Estimated by a model fitted to DFT

Crystal  Theory  Remark  Interfacial work of separation [J/m2]
Pb(001)/α-cristobalite-type SiO2(101)  estimated r²SCAN+rVV10  this method failed a lab check: a work of adhesion's change between two substrates  0.22
Zr3Te(110) [I-4]/CrSb(10-10) [P6_3/mmc] interface  estimated r²SCAN+rVV10  -  3.1
ScB2(10-11) [P6/mmm]/AlSb(110) [F-43m] interface  estimated r²SCAN+rVV10  this method failed a lab check: work of separation  1.67
Ba2MgWO6(100) [Fm-3m]/ScF3(100) [Pm-3m] interface  estimated r²SCAN+rVV10  -  1.92
R32 Ni3S2(10-11) on I41md TaAs(001)  estimated r²SCAN+rVV10  -  3.48
Pnnm CuSe2(001) on Fm-3m PbTe(110)  estimated r²SCAN+rVV10  this method failed a lab check: work of separation  0.5
ScGe2(010) [Cmcm]/MgGeO3(110) [C2/c] interface  estimated r²SCAN+rVV10  this method failed a lab check: work of separation  1.32
La(100) [Fm-3m]/Sr3SiO(010) [Pnma] interface  estimated r²SCAN+rVV10  this method failed a lab check: work of separation  1.2
K(110) [Im-3m]/WP2(111) [Cmc2_1] interface  estimated r²SCAN+rVV10  -  1.11
Mg(0001) [P6_3/mmc]/CdSe(110) [F-43m] interface  estimated r²SCAN+rVV10  this method failed a lab check: work of separation  0.74
Pt(110) [Fm-3m]/Pr2O3(110) [Ia-3] interface  estimated r²SCAN+rVV10  this method failed a lab check: work of separation  2.27
Zr3AlN(021) [Cmcm]/GeO2(110) [P4_2/mnm] interface  estimated r²SCAN+rVV10  this method failed a lab check: work of separation  3.28
I222 Ag2BaSnS4(100) on F-43m BeTe(111)A  estimated r²SCAN+rVV10  -  0.84
C2/m Ga4GeO8(20-1) on F-43m InSb(111)B  estimated r²SCAN+rVV10  -  0.67
AgGaTe2(110) [I-42d]/SnF3(110) [Fm-3m] interface  estimated r²SCAN+rVV10  -  0.36
Zr5Si3(0001) [P6_3/mcm]/ZrGe(001) [Pnma] interface  estimated r²SCAN+rVV10  -  3.11
Zr(0001) on MoSi2(110) (molybdenum disilicide structure)  estimated r²SCAN+rVV10  this method has passed no lab check, and failed one on pairs that react  3.99
WB2(0001) [P6_3/mmc]/MnS(100) [Fm-3m] interface  estimated r²SCAN+rVV10  this method failed a lab check: work of separation  2.44
Mo3Te4(10-11) [R-3]/Pt3Si(110) [C2/m] interface  estimated r²SCAN+rVV10  -  1.44
NdHg(100) [Pm-3m]/Tm(10-10) [P6_3/mmc] interface  estimated r²SCAN+rVV10  -  2.21
Fm-3m Pd(100) on P63/mmc Ti2AlC(0001)  estimated r²SCAN+rVV10  -  5.83
Zr3AlN(021) [Cmcm]/CdSe(100) [F-43m] interface  estimated r²SCAN+rVV10  this method failed a lab check: work of separation  2.17
RuGa2(001) [Fddd]/CaGa2As2(10-14) [R-3m] interface  estimated r²SCAN+rVV10  -  1.46
MgB2(10-11) [P6/mmm]/Ga(100) [Cmce] interface  estimated r²SCAN+rVV10  -  1.83
Cu2CdGeSe4(001) [I-42m]/CaHCl(001) [P4/nmm] interface  estimated r²SCAN+rVV10  -  0.21
Li(110) [Im-3m]/ScPt3(111) [Pm-3m] interface  estimated r²SCAN+rVV10  -  2.68
Nb(110) [Im-3m]/Zr5Al3C(10-10) [P6_3/mcm] interface  estimated r²SCAN+rVV10  -  3.97
La2BiO2(103) [I4/mmm]/TiSi2(001) [Fddd] interface  estimated r²SCAN+rVV10  -  1.6
SrTl(110) [Pm-3m]/Nb5B6(010) [Cmmm] interface  estimated r²SCAN+rVV10  -  2.44
Pm-3m ScPd3(110) on P213 RuSi(110)  estimated r²SCAN+rVV10  this method failed a lab check: work of separation  3.8
Cr2AlC(10-10) [P6_3/mmc]/FeNi(001) [P4/mmm] interface  estimated r²SCAN+rVV10  -  3.38
Pm-3m TmTl(100) on Pnma CaTiO3(010)  estimated r²SCAN+rVV10  this method failed a lab check: work of separation  3.49